# ML estimates for real and hypothetical materials

Task: estimate the ML-r²SCAN+D4 result for TbTlI4 [P4/nbm].
Answer: shear modulus μ 8.1 GPa

Task: estimate the ML-r2SCAN result for crystalline MoVN2 on amorphous ZrO2 (remark: a learned potential made the glass).
Answer: unrelaxed Wad 2.07 J m-2

Task: estimate the ML-r²SCAN+rVV10 result for a stack of two Nb₃Cl₈ monolayers (remark: this method failed a lab check).
Answer: work of separation 0.232 J m-2

Q: What does ML-r2SCAN give for Na4Ca2P2Se7S [Pnma]?
A: The r2SCAN electronic dielectric constant is 4.69.